Output of a DFT surrogate for real and hypothetical materials (not simulated directly):

When KBiS$_2$ (potassium bismuth disulfide) in C2/c is calculated with ML-r2SCAN meta-GGA, the enthalpy of formation is -0.89 eV per atom.

We ran ML-r2SCAN meta-GGA on Au$_4$Pt$_{10}$SnFe in I4/mmm and found that its enthalpy of formation is -0.14 eV per atom.

We ran ML-r2SCAN meta-GGA on Nb3Ru8V in R3m and found that its enthalpy of formation is -0.12 eV per atom.

We ran ML-r2SCAN meta-GGA on PdCuTe$_3$ in P2$_1$/m and found that its enthalpy of formation is -0.16 eV per atom.

We ran ML-r2SCAN+rVV10 on Al$_2$InNaTe$_4$ in I$\bar{4}$ and found that its enthalpy of formation is -0.56 eV per atom.

We ran ML-r2SCAN meta-GGA on Sc2Au in I4/mcm and found that its enthalpy of formation is -0.61 eV per atom.

When Zr$_2$CaSrO$_6$ in P$\bar{1}$ is calculated with ML-HSE06 hybrid DFT, the enthalpy of formation is -3.36 eV per atom.

We ran ML-r2SCAN meta-GGA on CrAl$_2$Ac$_3$O$_9$ in P$\bar{3}$m1 and found that its enthalpy of formation is -3.47 eV per atom.

When VIn$_2$ScO$_6$ in Ibam is calculated with ML-r2SCAN+U, the enthalpy of formation is -2.50 eV per atom.

When Au$_{12}$Pt$_9$YCa$_5$ in Immm is calculated with ML-r2SCAN+rVV10, the enthalpy of formation is -0.66 eV per atom.

When VSr$_2$AsO$_6$ in Pna2$_1$ is calculated with ML-HSE06 hybrid DFT, the enthalpy of formation is -2.52 eV per atom.

We ran ML-DFT (PBEsol) on Nb$_4$MoC$_4$ in I4/m and found that its enthalpy of formation is -0.55 eV per atom.